crystal, theory, remark, density [g/cm³]
amorphous B10Co49Fe41, ML-DFT-r2SCAN, a learned potential made the glass, 8.09
amorphous Ni6W94, ML-DFT-r2SCAN, a learned potential made the glass, 16.65
amorphous La15S6Sb9Te70, ML-r2SCAN+rVV10, a learned potential made the glass, 5.69
amorphous B12Fe85Ta3, ML-DFT-r2SCAN, a learned potential made the glass, 7.95